Surrogate-model predictions

3C-CSi, In-Zr pair (In_Si–Zr_C); ML-predicted HSE06 (remark: shallow levels aren't counted); (+3/+2) charge transition level above the VBM: 0.1 eV
monoclinic HfO2 (P21/c, No. 14), La-P pair (La_Hf–P_O); estimated HSE06 (remark: shallow levels aren't counted); (0/−2) charge transition level below the CBM: 2.76 eV